# Surrogate-model predictions for materials that may not exist (not first-principles results)

the BiScO<sub>3</sub>/La<sub>0.5</sub>Y<sub>0.5</sub>Al<sub>0.25</sub>Sc<sub>0.75</sub>O<sub>3</sub> heterojunction, pseudomorphic on Sr<sub>0.5</sub>Pb<sub>0.5</sub>HfO<sub>3</sub>(001) was studied in an ML model of a dielectric-dependent hybrid + spin-orbit coupling (remark: this method failed a lab check), where its valence-band edge of BiScO<sub>3</sub> above that of La<sub>0.5</sub>Y<sub>0.5</sub>Al<sub>0.25</sub>Sc<sub>0.75</sub>O<sub>3</sub> equals 0.74 eV.
the LaLuO<sub>3</sub>/PbTi<sub>0.25</sub>Hf<sub>0.75</sub>O<sub>3</sub> heterojunction, pseudomorphic on CaTiO<sub>3</sub>(001) was studied in an ML model of a dielectric-dependent hybrid + spin-orbit coupling (remark: this method failed a lab check), where its valence-band edge of LaLuO<sub>3</sub> above that of PbHf<sub>0.75</sub>Ti<sub>0.25</sub>O<sub>3</sub> equals -0.39 eV.
β-Al0.75In0.25GaO3/β-Al1.25In0.25Ga0.5O3 on β-Ga2O3(001) was studied in an ML model of a dielectric-dependent hybrid + spin-orbit coupling (remark: this method failed a lab check), where its valence-band edge of β-Al<sub>0.75</sub>In<sub>0.25</sub>GaO<sub>3</sub> above that of β-Al<sub>1.25</sub>In<sub>0.25</sub>Ga<sub>0.5</sub>O<sub>3</sub> equals 0.19 eV.
Ba0.5Sr0.5Sn0.5Ti0.5O3/Ba0.5Pb0.5Sn0.25Ti0.75O3 on SrZrO3(001) was studied in an ML model of a dielectric-dependent hybrid + spin-orbit coupling (remark: this method failed a lab check), where its valence-band edge of Ba<sub>0.5</sub>Sr<sub>0.5</sub>Sn<sub>0.5</sub>Ti<sub>0.5</sub>O<sub>3</sub> above that of Ba<sub>0.5</sub>Pb<sub>0.5</sub>Sn<sub>0.25</sub>Ti<sub>0.75</sub>O<sub>3</sub> equals -0.65 eV.